Q: What does ML-RPBE give for a (100) slab of Y<sub>3</sub>Mg<sub>3</sub>Ni<sub>2</sub>Rh<sub>4</sub> (Pnma)?
A: The RPBE-calculated adsorption energy E<sub>ads</sub> for CO is -1.95 eV.

Task: estimate the ML-DFT (r2SCAN) result for Zr3Co on AlGaSb2(110).
Answer: interface energy E<sub>int</sub> -0.11 J/m²

Task: estimate the ML-DFT (r2SCAN) result for Mo<sub>3</sub>N<sub>2</sub> (P4/mmm).
Answer: bulk modulus K 337 GPa

Q: What does ML-DFT (r2SCAN) give for Sr<sub>4</sub>MgP<sub>4</sub>Pd<sub>2</sub> (Immm)?
A: The bulk modulus K is 64 GPa.

Q: What does ML-r2SCAN, quasi-harmonic to first order give for La<sub>2</sub>Al<sub>2</sub>Pu<sub>3</sub> (C2/m)?
A: The α<sub>V</sub>/3 at 300 K (r2SCAN) is 12.8 ×10⁻⁶ K⁻¹.

Q: What does ML-r2SCAN+U on a learned potential's paths give for Vac<sub>Mg</sub> migration in Mg<sub>2</sub>CrO<sub>4</sub> (I4<sub>1</sub>/amd) (ion charge: 2, path: the easiest)?
A: The diffusion energy barrier is 0.73 eV.

Task: estimate the ML-PBEsol with spin–orbit coupling result for Ag<sub>2</sub>ZnSbS<sub>4</sub> (I-4).
Answer: electron-phonon resistivity at 300 K 138 μΩ-cm

Task: estimate the ML-DFT (r2SCAN) result for a (11-1) slab of Sr<sub>5</sub>Y<sub>3</sub>Ge<sub>6</sub> (P1).
Answer: surface formation energy 0.77 J/m²

Q: What does ML-HSE06 with spin–orbit coupling give for the interface of Zn<sub>0.75</sub>Mg<sub>0.25</sub>S<sub>0.3125</sub>Te<sub>0.6875</sub> with Ga<sub>0.25</sub>In<sub>0.75</sub>As, pseudomorphic on InP(110) (remark: this method failed a lab check)?
A: The conduction band step from Zn<sub>0.75</sub>Mg<sub>0.25</sub>S<sub>0.3125</sub>Te<sub>0.6875</sub> to In<sub>0.75</sub>Ga<sub>0.25</sub>As is -1.03 eV.

Task: estimate the ML-hybrid DFT (HSE06) result for a S antisite on the Ge site in KAu<sub>3</sub>GeS<sub>4</sub> (C2/c) (remark: further charges may be stable).
Answer: acceptor ionization energy (-/0) 1.27 eV

Q: What does ML-r2SCAN+rVV10 with HSE06 band edges give for interstitial As in Na2Li3Ca2InAs4 (P2) (remark: further charges may be stable)?
A: The acceptor ionization energy (-/0) is 0.65 eV.

Q: What does ML-DFT (r2SCAN) give for the (10-1) surface of Ba24Sr11GaO36 (Pm)?
A: The ionization potential (IP) is 1.96 eV.

Q: What does ML-r2SCAN+rVV10 give for Se and Bi on each other's sites in HgBi<sub>4</sub>As<sub>2</sub>Se<sub>7</sub>S<sub>9</sub> (P-3m1) (charge: 0)?
A: The E<sub>f</sub> (close antisite pair) is 1.64 eV.

Task: estimate the ML-r2SCAN+rVV10 with HSE06 band edges result for the Cu<sub>3</sub>Al (100) [Pmmn]/Nb<sub>2</sub>O<sub>5</sub> (100) [C2/c] interface (remark: this method failed a lab check).
Answer: barrier height Φ<sub>Bn</sub> 0.24 eV

Task: estimate the ML-DFT (r2SCAN) result for Ga<sub>2</sub>B<sub>3</sub> (P-1).
Answer: ħω_p 6.43 eV

Q: What does ML-r2SCAN with HSE06 band edges give for ScRh on 3C-SiC(001) (remark: this method failed a lab check)?
A: The barrier height Φ<sub>Bn</sub> is 0.45 eV.

Q: What does ML-r2SCAN+rVV10 give for Cs<sub>2</sub>ZrIBr<sub>5</sub> (I4mm)?
A: The effective mass of electrons is 1.89 m₀.

Task: estimate the ML-DFT (r2SCAN) result for SnSiS<sub>3</sub> (P1).
Answer: ΔH<sub>f</sub> -0.63 eV per atom

Q: What does ML-hybrid DFT (HSE06) give for CaSnS3 (I4/mcm)?
A: The ε<sub>∞</sub> is 7.05.

Q: What does ML-r2SCAN+rVV10 give for Al (111) [Fm-3m] on top of RhTe (10-10) [P6<sub>3</sub>/mmc] (remark: this method failed a lab check)?
A: The work of separation is 1.65 J/m².

Q: What does ML-r2SCAN and r2SCAN+rVV10 give for Sc<sub>2</sub>Te<sub>2</sub>S (Cc)?
A: The total (electronic + ionic) dielectric constant is 23.8.

Task: estimate the ML-r2SCAN+rVV10 with HSE06 band edges result for a Zn antisite on the Ba site in Ba<sub>4</sub>CaZn<sub>2</sub>Sn<sub>3</sub> (P2<sub>1</sub>/m) (defect formation energy minimized over growth conditions) (remark: further charges may be stable).
Answer: formation energy with the Fermi level at midgap 1.46 eV

Task: estimate the ML-HSE06 with spin–orbit coupling result for the interface of In<sub>0.25</sub>Al<sub>0.75</sub>As<sub>0.125</sub>P<sub>0.875</sub> with Hg<sub>0.125</sub>Cd<sub>0.875</sub>S<sub>0.4375</sub>Se<sub>0.5625</sub>, pseudomorphic on GaAs(001) (remark: this method failed a lab check).
Answer: conduction band step from In<sub>0.25</sub>Al<sub>0.75</sub>As<sub>0.125</sub>P<sub>0.875</sub> to Hg<sub>0.125</sub>Cd<sub>0.875</sub>S<sub>0.4375</sub>Se<sub>0.5625</sub> -0.84 eV

Task: estimate the ML-hybrid DFT (HSE06) result for O on the F site in LiCa<sub>4</sub>Mg<sub>3</sub>F<sub>15</sub> (I222) (remark: further charges may be stable).
Answer: acceptor ionization energy (-/0) 4.15 eV

Q: What does an ML model of a dielectric-dependent hybrid with spin–orbit coupling give for AgTaO3/AgTaO3 on LSAT(001) (remark: this method failed a lab check)?
A: The conduction band step from the first layer to the second layer is 0.01 eV.

Q: What does ML-DFT (r2SCAN) give for a neutral vacant Pt site in Mn<sub>2</sub>Pd<sub>2</sub>Pt (Immm) (Pt-rich)?
A: The energy of formation is 2.13 eV.

Q: What does ML-r2SCAN+rVV10 give for Ta3Ga3Ge2Al (Fdd2)?
A: The ΔH<sub>f</sub> is -0.24 eV per atom.

Q: What does ML-DFT (r2SCAN) give for TiNi<sub>5</sub>Zn<sub>4</sub> (P4/mmm)?
A: The ħω_p is 4.65 eV.

Task: estimate the ML-r2SCAN+rVV10 result for monolayer MoSi<sub>2</sub>N<sub>4</sub>/Cr (100).
Answer: work of separation without relaxation 1.27 J/m²

Q: What does ML-r2SCAN+U give for BaMn(SeO<sub>4</sub>)<sub>2</sub> (P422) (remark: without LO-TO splitting)?
A: The highest phonon wavenumber at q = 0 (without LO–TO splitting) is 897 cm-1.

Q: What does ML-DFT (r2SCAN) give for the (0001) surface of TmInCr (P3m1)?
A: The surface formation energy is 1.24 J/m².

Task: estimate the ML-DFT (r2SCAN) result for a (100) slab of PtPdP (P4/nmm).
Answer: electron work function 5.08 eV